Estimates, from a fitted model

Table. ML-estimated ionization energy [eV].
Sn<sub>2</sub>SeS: 4.91
MoH<sub>8</sub>Se<sub>4</sub>Sb<sub>2</sub>: 5.28
Br4C6CdHg4N6O6: 7.41